Estimated by a model fitted to DFT

| compound | functional | remark | ideal work of separation [J/m2] |
|---|---|---|---|
| cobalt (100) (Fm3̄m) grown on Ca₃SnO (100) (Pm3̄m) | estimated r2SCAN+rVV10 | this method failed a lab check: work of separation | 1.02 |
| Ni₃Sn₄ (001) (C2/m) grown on gold(I) bromide (001) (P4₂/ncm) | estimated r2SCAN+rVV10 | this method failed a lab check: work of separation | 0.39 |
| strontium molybdate (112) (scheelite type) with a lead (111) overlayer | estimated r2SCAN+rVV10 | this method failed a lab check: a work of adhesion's change between two substrates | 0.41 |
| hafnium nitride (100) (Fm3̄m) grown on SmSF (001) (P4/nmm) | estimated r2SCAN+rVV10 | this method failed a lab check: work of separation | 1.77 |
| Ta₂Ni (110) (I4/mcm) grown on FeCo (110) (Pm3̄m) | estimated r2SCAN+rVV10 | - | 5.06 |
| zinc gallium telluride (100) (I4̄) grown on sodium chloride (100) (Fm3̄m) | estimated r2SCAN+rVV10 | - | 0.13 |
| HgIn (011̄2) (R3̄m) grown on CaAg (010) (Cmcm) | estimated r2SCAN+rVV10 | - | 1.47 |
| PtSb (101̄0) (P6₃/mmc) grown on CaCd₂P₂ (101̄1) (P3̄m1) | estimated r2SCAN+rVV10 | this method failed a lab check: work of separation | 0.79 |
| MgAg (111) (Pm3̄m) grown on alumina (0001) (R3̄c) | estimated r2SCAN+rVV10 | this method failed a lab check: work of separation | 2.49 |
| Ni₃Sn₄ (001) (C2/m) grown on PaAs (100) (Fm3̄m) | estimated r2SCAN+rVV10 | - | 1.9 |
| sodium (100) (Im3̄m) grown on LaAsTe (101) (Pnma) | estimated r2SCAN+rVV10 | this method failed a lab check: work of separation | 0.84 |
| palladium silicide (0001) (P6̄2m) grown on MgPd (110) (Pm3̄m) | estimated r2SCAN+rVV10 | - | 2.71 |
| P-3m1 MgAl2C2(10-11) on Cmcm Gd3NbO7(111) | estimated r2SCAN+rVV10 | - | 1.86 |
| Nb₅Se₄ (100) (I4/m) grown on Ti₅Si₄ (001) (P4₁2₁2) | estimated r2SCAN+rVV10 | - | 1.34 |
| NbGa₃ (112) (I4/mmm) grown on nickel monoaluminide (110) (Pm3̄m) | estimated r2SCAN+rVV10 | - | 2.61 |
| P63/mmc Ti2GaN(0001) on P213 CoSi(100) | estimated r2SCAN+rVV10 | - | 4.64 |
| nickel antimonide (101̄1) (P6₃/mmc) grown on lanthanum monoselenide (100) (Fm3̄m) | estimated r2SCAN+rVV10 | - | 1.87 |
| YbIn (110) (Pm3̄m) grown on dicobalt silicide (100) (Pnma) | estimated r2SCAN+rVV10 | - | 3.14 |
| B₁₃C₂ (0001) (R3̄m) grown on dititanium oxide (011̄1) (P3̄m1) | estimated r2SCAN+rVV10 | - | 3.79 |
| Ce(111) on TiSi(001) (FeB structure) | estimated r2SCAN+rVV10 | this method has passed no lab check, and failed one on pairs that react | 2.69 |
| P63/mmc Ti(10-11) on P4/nmm CaHI(001) | estimated r2SCAN+rVV10 | this method failed a lab check: work of separation | 0.58 |
| R-3m CuInO2(11-20) on R-3m NaRhO2(0001) | estimated r2SCAN+rVV10 | - | 1.19 |
| LaRh₂ (110) (Fd3̄m) grown on Pt₃Ge (112) (I4/mcm) | estimated r2SCAN+rVV10 | - | 4.24 |
| yttrium monosilicide (111) (CrB type) with a lanthanum (001) overlayer | estimated r2SCAN+rVV10 | this method has passed no lab check, and failed one on pairs that react | 1.75 |
| C2/m Ni3Sn4(20-1) on C2/m In2Ge2O7(110) | estimated r2SCAN+rVV10 | this method failed a lab check: work of separation | 1.11 |
| nickel carbide (101̄4) (R3̄c) grown on LiGa (100) (Fd3̄m) | estimated r2SCAN+rVV10 | - | 3.26 |
| Ti-terminated lead titanate (100) (tetragonal perovskite type) with an indium (101) overlayer | estimated r2SCAN+rVV10 | this method failed a lab check: a work of adhesion's change between two substrates | 0.65 |
| chromium (110) (Im3̄m) grown on germanium dioxide (101̄1) (P3₁21) | estimated r2SCAN+rVV10 | this method failed a lab check: work of separation | 2.86 |
| tantalum nitride (101̄1) (P6̄2m) grown on bismuth vanadate (010) (Pbcn) | estimated r2SCAN+rVV10 | this method failed a lab check: work of separation | 1.8 |
| TmAu (100) (Pm3̄m) grown on copper (110) (Fm3̄m) | estimated r2SCAN+rVV10 | - | 3.21 |
| Ga(010) on C(0001) (graphite structure) | estimated r2SCAN+rVV10 | this method failed its lab check | 0.28 |
| ZnO₂H₂ (001) (P2₁2₁2₁) grown on strontium cyanamide (112̄0) (R3̄m) | estimated r2SCAN+rVV10 | - | 1.06 |